Approximate values from a learned model for known or invented materials.

ML-r2SCAN+rVV10 with HSE06 band edges run on orthorhombic Bi2O2S (110)/cubic AlP (110) junction finished: barrier height for electrons going from the substrate to the film = -1.4 eV
ML-r2SCAN+rVV10 with HSE06 band edges run on cubic MgO (100)/monoclinic SrNb2O6 (011) junction finished: barrier height for electrons going from the substrate to the film = 2.9 eV
ML-r2SCAN+rVV10 with HSE06 band edges run on rhombohedral Sr3V2O8 (0001)/tetragonal ZrO2 (001) junction, fit 3 finished: barrier height for electrons going from the substrate to the film = 0.9 eV
ML-r2SCAN+rVV10 with HSE06 band edges run on orthorhombic FeAs2 (101)/cubic RuSi (100) junction, fit 2 finished: barrier height for electrons going from the substrate to the film = 0.3 eV
ML-r2SCAN+rVV10 with HSE06 band edges run on orthorhombic PtO2 (110)/SiGe2N4 (100) [Pn-3m] junction finished: barrier height for electrons going from the substrate to the film = -1.9 eV
ML-r2SCAN+rVV10 with HSE06 band edges run on cubic KMgF3 (100)/rhombohedral LaAlO3 (10-14) junction finished: barrier height for electrons going from the substrate to the film = 1.7 eV
ML-r2SCAN+rVV10 with HSE06 band edges run on trigonal Te (10-10)/tetragonal AlInP2 (100) [zincblende (110)] junction finished: barrier height for electrons going from the substrate to the film = -0.8 eV
ML-r2SCAN+rVV10 with HSE06 band edges run on cubic NaF (100)/orthorhombic BaTiO3 (100) junction finished: barrier height for electrons going from the substrate to the film = 3.0 eV
ML-r2SCAN+rVV10 with HSE06 band edges run on R-3c Ba3W2O9(11-20) on Pca21 ZrO2(210) finished: barrier height for electrons going from the substrate to the film = -0.6 eV
ML-r2SCAN+rVV10 with HSE06 band edges run on rhombohedral KLaTe2 (11-20)/tetragonal MgH2 (100) junction finished: barrier height for electrons going from the substrate to the film = -1.0 eV
ML-r2SCAN+rVV10 with HSE06 band edges run on cubic InAs (100)/tetragonal HfO2 (101) junction finished: barrier height for electrons going from the substrate to the film = -2.2 eV
ML-r2SCAN+rVV10 with HSE06 band edges run on I41/amd CaCrO4(100) on 6H SiC(0001)B, fit 2 finished: barrier height for electrons going from the substrate to the film = -1.5 eV
ML-r2SCAN+rVV10 with HSE06 band edges run on hexagonal AgCoO2 (10-10)/orthorhombic BaTiO3 (010) junction finished: barrier height for electrons going from the substrate to the film = 0.6 eV
ML-r2SCAN+rVV10 with HSE06 band edges run on orthorhombic BaCu2S2 (100)/orthorhombic Mg2SiO4 (010) junction finished: barrier height for electrons going from the substrate to the film = -1.4 eV
ML-r2SCAN+rVV10 with HSE06 band edges run on hexagonal BN (0001)/rhombohedral Cs2O (10-14) junction, fit 2 finished: barrier height for electrons going from the substrate to the film = -0.2 eV
ML-r2SCAN+rVV10 with HSE06 band edges run on Fm-3m NaCl(100) on I41/a HfGeO4(001) finished: barrier height for electrons going from the substrate to the film = 1.1 eV
ML-r2SCAN+rVV10 with HSE06 band edges run on orthorhombic AlGaN2 (100) [wurtzite (11-20)]/hexagonal MoSe2 (0001) junction finished: barrier height for electrons going from the substrate to the film = 1.9 eV
ML-r2SCAN+rVV10 with HSE06 band edges run on cubic Mg2GeO4 (111)/cubic Ge (110) junction, fit 3 finished: barrier height for electrons going from the substrate to the film = 0.9 eV
ML-r2SCAN+rVV10 with HSE06 band edges run on tetragonal CaHBr (001)/cubic BaO (100) junction finished: barrier height for electrons going from the substrate to the film = -1.5 eV
ML-r2SCAN+rVV10 with HSE06 band edges run on cubic Ag3PO4 (110)/orthorhombic RuAs2 (010) junction finished: barrier height for electrons going from the substrate to the film = 0.2 eV
ML-r2SCAN+rVV10 with HSE06 band edges run on tetragonal Si3Ge (110) [diamond structure (100)]/cubic Si (100) junction finished: barrier height for electrons going from the substrate to the film = -0.2 eV
ML-r2SCAN+rVV10 with HSE06 band edges run on Fm-3m KCl(110) on P3221 SiO2(10-11), fit 2 finished: barrier height for electrons going from the substrate to the film = 0.3 eV
ML-r2SCAN+rVV10 with HSE06 band edges run on cubic CdO (100)/rhombohedral TlErS2 (0001) junction (remark: 4f levels left out) finished: barrier height for electrons going from the substrate to the film = -2.3 eV
ML-r2SCAN+rVV10 with HSE06 band edges run on hexagonal WSe2 (0001)/orthorhombic RbO (011) junction finished: barrier height for electrons going from the substrate to the film = -2.3 eV
ML-r2SCAN+rVV10 with HSE06 band edges run on orthorhombic Cd2GeAs4 (100)/rhombohedral Cs2O (10-14) junction, fit 3 finished: barrier height for electrons going from the substrate to the film = -1.2 eV
ML-r2SCAN+rVV10 with HSE06 band edges run on Fm-3m NaCl(100) on Cmc21 Ag2GeS3(010) finished: barrier height for electrons going from the substrate to the film = 2.7 eV
ML-r2SCAN+rVV10 with HSE06 band edges run on hexagonal BaAgP (0001)/rhombohedral KPrS2 (10-14) junction (remark: 4f levels left out) finished: barrier height for electrons going from the substrate to the film = 0.6 eV
ML-r2SCAN+rVV10 with HSE06 band edges run on tetragonal AlInP2 (100) [zincblende (110)]/tetragonal Cu2ZnGeS4 (001) junction finished: barrier height for electrons going from the substrate to the film = 0.2 eV
ML-r2SCAN+rVV10 with HSE06 band edges run on monoclinic Ga2Se3 (010)/orthorhombic NdGaO3 (100) junction (remark: 4f levels left out) finished: barrier height for electrons going from the substrate to the film = -0.8 eV
ML-r2SCAN+rVV10 with HSE06 band edges run on Fm-3m LiBr(100) on P42/mnm TiO2(110) finished: barrier height for electrons going from the substrate to the film = 3.8 eV
ML-r2SCAN+rVV10 with HSE06 band edges run on P-3m1 CaMg2Sb2(0001) on Fm-3m LiH(100) finished: barrier height for electrons going from the substrate to the film = -0.6 eV
ML-r2SCAN+rVV10 with HSE06 band edges run on orthorhombic LaScO3 (001)/cubic CsF (100) junction finished: barrier height for electrons going from the substrate to the film = 1.5 eV